Neural-network predictions for known or invented materials (not first-principles results):

Formula, Symmetry, Case, Method, Remark, Result
SiGe₃ channel with an amorphous Ca₀.₈Nb₀.₂O₁.₁₁N₀.₁₂ dielectric, -, -, ML-r²SCAN with hybrid band edges, a learned potential made the glass; this method failed a lab check, "conduction band offset (CBO, Ca₀.₈Nb₀.₂O₁.₁₁N₀.₁₂ minus SiGe₃) 1.73 eV"
W2OS3, Pm, "F on S's site, in the growth that favours it most", ML-r²SCAN+rVV10 with HSE06 band edges, further charges may be stable, formation energy ΔE_f with the Fermi level at the center of the bandgap 1.79 eV
Sr₂La₃ScAl₂O₁₂, "C2/m, No. 12", (201̄) surface plane, an ML model of the study of adsorption in HSE06+D4 (starting from r²SCAN's structures), -, E_ads(F) from HSE06+D4 0.00 eV
AlₓGa₁₋ₓP (x = 0.9375)/AlAs heterostructure on a (001) GaAs substrate, -, -, ML-HSE06+SOC, this method failed a lab check, conduction band offset (AlAs relative to Al₀.₉₃₇₅Ga₀.₀₆₂₅P) 0.41 eV
AlAs₁₋ₓSbₓ (x = 0.75)/AlₓGa₁₋ₓSb (x = 0.4375) heterostructure on a (001) GaSb substrate, -, -, ML-HSE06+SOC, this method failed a lab check, valence band offset (AlAs₀.₂₅Sb₀.₇₅ relative to Al₀.₄₃₇₅Ga₀.₅₆₂₅Sb) -0.35 eV
ilmenite-type CaSnO₃(101̄4)/TaN(101̄1) (P6̄m2) stack, -, -, ML-r²SCAN+rVV10, this method failed a lab check, work of separation 3.83 J/m2
ScAlZnInSn, "Amm2, No. 38", -, ML-r²SCAN, -, Drude plasma frequency 5.12 eV
ScTi2Ni2, P4/mbm, -, ML-r²SCAN, without LO-TO splitting, top zone-centre optical mode 285 cm^-1